Surrogate-model predictions for materials that may not exist:

With ML-r2SCAN with HSE06 band edges, we obtain for HfW2 on top of β-Ga2O3(001) (remark: this method failed a lab check) a p-type barrier height of 4.2 eV.

Calculations on LaPt2 on top of H-terminated diamond(100) with ML-r2SCAN with HSE06 band edges (remark: this method failed a lab check) yield a p-type barrier height of 1.5 eV.

With ML-r2SCAN with HSE06 band edges, we obtain for magnesium on top of gallium nitride (0001) (remark: this method failed a lab check) a p-type barrier height of 2.4 eV.

With ML-r2SCAN with HSE06 band edges, we obtain for Mn5Si3 on top of silicon(111), with Sb segregation (remark: this method failed a lab check) a p-type barrier height of 0.8 eV.

With ML-r2SCAN with HSE06 band edges, we obtain for RhBi on top of zinc oxide (0001) (remark: this method failed a lab check) a p-type barrier height of 3.0 eV.

With ML-r2SCAN with HSE06 band edges, we obtain for Ta2AlC on AlN(0001) (remark: this method failed a lab check) a p-type barrier height of 3.0 eV.

Calculations on RhSn2 on top of silicon(100), with C segregation with ML-r2SCAN with HSE06 band edges (remark: this method failed a lab check) yield a p-type barrier height of 0.4 eV.

Calculations on Ta2Ni on top of F-terminated diamond(110) with ML-r2SCAN with HSE06 band edges (remark: this method failed a lab check) yield a p-type barrier height of 4.4 eV.

With ML-r2SCAN with HSE06 band edges, we obtain for Ag3In on top of diamond(110) (remark: this method failed a lab check) a p-type barrier height of 1.4 eV.

Calculations on AuSn on top of α-Ga2O3(0001) with ML-r2SCAN with HSE06 band edges (remark: this method failed a lab check) yield a p-type barrier height of 3.2 eV.

With ML-r2SCAN with HSE06 band edges, we obtain for ditantalum boride on top of gallium nitride (0001) (remark: this method failed a lab check) a p-type barrier height of 2.6 eV.

With ML-r2SCAN with HSE06 band edges, we obtain for Pd2Ga on AlGaN2(0001) (remark: this method failed a lab check) a p-type barrier height of 2.3 eV.

With ML-r2SCAN with HSE06 band edges, we obtain for LaRu2 on F-terminated diamond(001) (remark: this method failed a lab check) a p-type barrier height of 4.8 eV.

With ML-r2SCAN with HSE06 band edges, we obtain for PtCoO2 on top of indium phosphide (110) (remark: this method failed a lab check) a p-type barrier height of 1.0 eV.

Calculations on TiNi2Ga on O-terminated diamond(111) with ML-r2SCAN with HSE06 band edges (remark: this method failed a lab check) yield a p-type barrier height of 1.8 eV.

With ML-r2SCAN with HSE06 band edges, we obtain for CoPt on top of germanium(111) (remark: this method failed a lab check) a p-type barrier height of 0.0 eV.